Estimated by a model fitted to DFT

When the N–vacancy complex (N_{S}–V_{S}) in cubic zinc monosulfide is calculated with surrogate DFT-HSE06, the E_bind (isolated defects minus complex) for neutral pair from neutral constituents is 1.57 eV.